Q: What does ML-DFT (r2SCAN) give for NbVMo2B4 (#38)?
A: The absorption of a small sphere in water (700 to 1350 nm) is 4.88 μm²/μm³.